Estimates, from a fitted model

For each compound: ML-estimated modulus of elasticity [gigapascals]; ML-estimated heat of formation [eV/atom]
As12 Os4 Sm1: 197, -0.40
B7 Pd16 Sm6: 124, -0.72
Ta12 Zr1: 173, -0.03
Cu4 Os1 [No. 225]: 174, 0.17
Ho2 Nb4 O13: 172, -3.2
Zr₀.₃Nb₀.₇C₀.₉₄: 465, -0.8
Al0.75Cd0.25: 70, 0.04
B4 Fe1 H4 Te8: 32.7, -0.03
Y₅Si₂.₄Ge₀.₆ [No. 193]: 133, -0.9
N4 Y5: 189, -1.7
iridium diboride: 287, -0.17
Ta₀.₇₉Re₀.₂₁: 245, -0.22
Fe2ReSi4: 309, -0.36
Ti0.7Nb0.3C: 494, -0.9
NbTiSi: 266, -0.73
Co4 Cu1: 200, 0.02
Co3 Ge1 Mn2 N7: 188, -0.14
BiH6O3N: 37.1, -0.8
Ta₀.₈Nb₀.₂C: 506, -0.74
Ir1 Pt5: 206, 0.06
Ta0.2Fe0.8 [P63/mmc]: 252, -0.10
P1 W3: 317, -0.21
Co1 Ni1 Sc2 [No. 11]: 121, -0.44
LaVWC3: 297, -0.40